ML estimates for known or invented materials (not first-principles results).

Compound & Theory & Electron barrier [eV] \\
\hline
Ir (111) on top of wolframite-structured ZnWO$_4$ (010) & ML-r2SCAN+rVV10 with HSE06 band edges & 0.87 \\